Surrogate-model predictions

A substitutional Ag impurity paired with Fe at an interstitial site in silicon (Si) was studied in estimated hybrid DFT (HSE06), where its binding energy (positive if they attract) (between neutral defects) equals 1.07 eV.

La at the Hf position paired with antisite O on the Hf sublattice in baddeleyite-type hafnium oxide was studied in ML-estimated hybrid DFT (HSE06), where its binding energy (positive if they attract) (La_Hf(0) + O_Hf(+2) → La_Hf–O_Hf(+2)) equals 1.27 eV.

Nb on Mo's site next to interstitial Cl in 2H-MoS2 (space group P63/mmc) was studied in surrogate hybrid DFT (HSE06), where its binding energy (positive if they attract) (Fermi level at the valence band's top) equals 0.78 eV.

Within surrogate hybrid DFT (HSE06), La on Ga's site next to N on O's site in beta-Ga2O3 (space group C2/m) is found to have a binding energy (positive if they attract) (Fermi level at mid-gap) of -0.35 eV.

The Y vacancy paired with Mn at an interstitial site in cubic yttrium oxide was studied in estimated hybrid DFT (HSE06), where its binding energy (positive if they attract) (v_Y(-3) + Mn_i(0) → v_Y–Mn_i(-3)) equals 0.94 eV.

Within ML-predicted hybrid DFT (HSE06), I at the O position paired with P at the Al position in alpha-alumina is found to have a binding energy (positive if they attract) (I_O(+1) + P_Al(+2) → I_O–P_Al(+3)) of -0.22 eV.

B at the Si position paired with Sr at the Si position in alpha-quartz silica was studied in ML-predicted hybrid DFT (HSE06), where its binding energy (positive if they attract) (B_Si(-1) + Sr_Si(0) → B_Si–Sr_Si(-1)) equals 1.89 eV.

A substitutional Mg impurity paired with Ni at an interstitial site in diamond (carbon) was studied in ML-predicted hybrid DFT (HSE06), where its binding energy (positive if they attract) (Mg_C(-2) + Ni_i(0) → Mg_C–Ni_i(-2)) equals 1.58 eV.